Estimates from a network trained on simulations for real and hypothetical materials

[ML-r2SCAN+rVV10] YPtSb (space group F-43m): elastic constant (C11) = 180 GPa
[ML-r2SCAN] HgY₅Se₈ (space group C2/m): rms Fermi velocity = 3.51 ×10⁵ m/s
[ML-r2SCAN] BaTa2O6 (space group P42/mnm): hole mass (in the ab plane) = 2.12 m_e
[ML-r2SCAN and PBEsol+U] Cu2TiSiS4 (space group Pmn21): size of hydrostatic d = 0.69 pC/N